ML estimates

Calculations on Na3Mn2PaS6 (C2/m) with ML-HSE yield an estimated band gap of 2.63 eV.
With ML-HSE, we obtain for K4Ga4ClO6F3 (P21) an electronic permittivity of 2.35.